Estimated by a model fitted to DFT

When cubic C(100) covered by TeO₃(011̄2) is calculated with estimated r²SCAN+rVV10, the ideal work of separation (W_sep) is 2.37 J m⁻². We ran estimated r²SCAN+rVV10 on the Au(001)/Ta-terminated Ta₂N(0001) interface (remark: this method has passed no lab check, and failed one on pairs that react) and found that its separation work is 4.51 J m⁻². We ran estimated r²SCAN+rVV10 on TaIr₃(100) covered by CrB₄(101) and found that its ideal work of separation (W_sep) is 5.45 J m⁻². When Ti₂C(100) covered by Ni₃P(100) is calculated with estimated r²SCAN+rVV10, the ideal work of separation (W_sep) is 4 J m⁻². When NbIr₃(110) covered by NbTe₄(100) is calculated with estimated r²SCAN+rVV10, the ideal work of separation (W_sep) is 2.33 J m⁻². We ran estimated r²SCAN+rVV10 on Pnma TiSi(001) on R-3m Sr2NBr(10-14) (remark: this method failed a lab check: work of separation) and found that its ideal work of separation (W_sep) is 1 J m⁻². When hexagonal MoS₂(0001) covered by FePd(101) is calculated with estimated r²SCAN+rVV10 (remark: this method failed a lab check: work of separation), the ideal work of separation (W_sep) is 1.23 J m⁻². We ran estimated r²SCAN+rVV10 on CaSe(100) covered by KHoS₂(101̄4) and found that its ideal work of separation (W_sep) is 1.05 J m⁻². When OsP₂(010) covered by Cs(110) is calculated with estimated r²SCAN+rVV10 (remark: this method failed a lab check: work of separation), the ideal work of separation (W_sep) is 1.17 J m⁻². We ran estimated r²SCAN+rVV10 on Pbcn FeAl3Si2(110) on P4/mmm TiAl(110) and found that its ideal work of separation (W_sep) is 3.15 J m⁻². We ran estimated r²SCAN+rVV10 on TiGa₃(112) covered by Ta(100) and found that its ideal work of separation (W_sep) is 3.59 J m⁻². We ran estimated r²SCAN+rVV10 on C2 Ni5Ge3(110) on I4/mcm BaTe2(112) (remark: this method failed a lab check: work of separation) and found that its ideal work of separation (W_sep) is 1.52 J m⁻².